Machine-learning estimates, not calculations

2H-AlN, As_Al substitutional defect as a nearest neighbour of Mn at a site normally held by Al by surrogate HSE06 => pair binding energy at total charge +1 1.27 eV
rhombohedral LaAlO3 (R-3c), complex of an As atom occupying an O site and Re substituting for Al by estimated HSE06 => complex binding energy with E_F at the conduction band's bottom 0.53 eV
bixbyite In2O3, Ga-on-In substitution and As occupying one In site side by side by estimated HSE06 => pair binding energy at total charge 0 0.09 eV
monoclinic ZrO2, interstitial F next to interstitial O by ML-HSE06 => binding energy of the complex formed via F_i(-1) + O_i(-2) → F_i–O_i(-3) 0.08 eV
α-quartz SiO2, calcium in place of one silicon atom next to substitutional magnesium on the silicon sublattice by surrogate HSE06 => complex binding energy, Ca_Si(0) + Mg_Si(0) → Ca_Si–Mg_Si(0) 3.9 eV
ZB InP, extra F atom between lattice sites adjacent to Si substituting for In by ML-predicted HSE06 => energy lowering upon pairing, Si_In(+1) + F_i(+1) → Si_In–F_i(+2) 0 eV
crystalline InGaZnO4, with Ga and Zn ordered in rows, P occupying one In site as a nearest neighbour of Al on the In sublattice by ML-estimated HSE06 => binding energy (positive if they attract) (Al_In(0) + P_In(0) → Al_In–P_In(0)) 0.19 eV
Ge, defect pair of a substitutional F impurity and an interstitial vanadium atom by ML-predicted HSE => binding energy (positive if they attract) (F_Ge(-1) + vanadium_i(+1) → F_Ge–vanadium_i(0)) 2.08 eV